Surrogate-model predictions for materials that may not exist.

1. Gd3In2FeTe4Au2 (space group R-3m, #166): ML-r2SCAN+rVV10 (remark: without LO-TO splitting) highest zone-center phonon frequency 182 cm-1
2. In0.625Al0.25Ga0.125As/In0.125Ga0.875As0.625Sb0.375 on InP(001): ML-HSE06 + spin-orbit coupling (remark: this method failed a lab check) hole barrier from the first layer into the second -0.46 eV
3. GaAs1−xSbx (x = 0.875)–In0.125Al0.625Ga0.25As0.1875Sb0.8125 heterointerface, coherently strained to (001)-oriented GaSb: ML-HSE06 + spin-orbit coupling (remark: this method failed a lab check) hole barrier from the first layer into the second 0.33 eV
4. SrY2O4 (strontium yttrate) (space group Cmcm, #63), Te at the O position: ML-r2SCAN with HSE06 band edges (remark: further charges may be stable) transition level above valence band (+1/0) 1.48 eV